Properties predicted by machine learning (not simulated directly)

Na2CdBr4 (Pnma) by ML-DFT-HSE06 → reflectance R (hν < E<sub>g</sub>) 0.0640
titanium niobium oxide (Ti<sub>2</sub>NbO<sub>5</sub>) (#7) by ML-r²SCAN+U and HSE06 → reflectance R (hν < E<sub>g</sub>) 0.206
Ca2AlBH10 (Pna21) by ML-DFT-r2SCAN → reflectance R (hν < E<sub>g</sub>) 0.097
YBiCo2O6 (P1) by ML-DFT-HSE06 → reflectance R (hν < E<sub>g</sub>) 0.175
sodium bismuth selenide (Na<sub>3</sub>BiSe<sub>3</sub>) (#198) by ML-DFT-HSE06 → reflectance R (hν < E<sub>g</sub>) 0.169
LiSr<sub>4</sub>Sn<sub>4</sub>N<sub>8</sub>F (#104) by ML-DFT-HSE06 → reflectance R (hν < E<sub>g</sub>) 0.145
C18H14ClN3O3 (P-1) by ML-DFT-r2SCAN → reflectance R (hν < E<sub>g</sub>) 0.076
GaZrSbO<sub>6</sub> (#102) by ML-DFT-HSE06 → reflectance R (hν < E<sub>g</sub>) 0.113